A machine-learned model estimated all of the following values to approximate the stated functional; they are not calculations or measurements. Some random noise has been added.

With the ML-predicted HSE06 functional, the neutral-interstitial binding energy for the defect in Ge made by adding the Pt interstitial to a single Sb4V defect works out to 2.0 eV.
Modelling Au on Ge's site next to interstitial Co in zinc-blende SiGe (F-43m, an ordered alloy) with ML-predicted HSE06, one finds that the complex binding energy for neutral defects (energy released on pairing) is about 1.2 eV.
Going by ML-predicted HSE06, the interstitial detachment energy (cost of moving the added interstitial far from the cluster, all species neutral) for Si-I containing an extra vanadium atom between lattice sites attached to a cluster of one S substituted next to a vacancy should be 2.5 eV.
Turning to the Mn interstitial paired with the S interstitial (Mnᵢ–Sᵢ) in zinc blende Si₀.₅Ge₀.₅ (alloy in an ordered configuration), the ML-predicted HSE06 binding energy (positive if they attract) (between neutral defects) amounts to 1.1 eV.
The predicted binding energy (positive if they attract) (between neutral defects) for Mo_Ge–F_Ge in α-Ge, using ML-predicted HSE06, is 1.9 eV.
The ML-predicted HSE06 complex binding energy for neutral pair from neutral constituents (positive = bound) for a Pd–Mg defect pair (Pd_Ge–Mg_Ge) in diamond-cubic Ge is 1.35 eV.
According to ML-predicted HSE06, the overall cluster binding energy (all species neutral, positive when more stable than the fully separated parts) for a vacancy with three Al and one P on neighbouring lattice sites in diamond cubic elemental silicon (Fd-3m, no. 227) equals 4.92 eV.
Here the interstitial trapping energy (energy before capture minus energy after, neutral charge states throughout) for diamond cubic silicon containing a single N interstitial attached to a dopant-vacancy complex of composition Se4V is given by ML-predicted HSE06 as -0.1 eV.
Entry for Cr at an interstitial site trapped by the dopant-decorated vacancy Sn3V in diamond-cubic Ge (Fd-3m): ML-predicted HSE06 incremental binding energy (separate cluster and interstitial minus the combined complex, all neutral) = 2.1 eV.
We consider a dopant-vacancy complex of composition Al2Zn2V in Si, for which the ML-predicted HSE06 total complex binding energy (summed formation energies of the neutral constituents minus that of the neutral cluster) is 5.71 eV.
Our ML-predicted HSE06 estimate of the interstitial trapping energy for diamond-cubic Ge (Fd-3m) containing an interstitial Pd atom attached to the In3V complex (remark: all defects neutral) is about 1.91 eV.
Within ML-predicted HSE06, the incremental interstitial binding energy for the vacancy-dopant cluster Mg4V in silicon-I after capturing Al at an interstitial site (remark: all defects neutral) comes to about 3.62 eV.
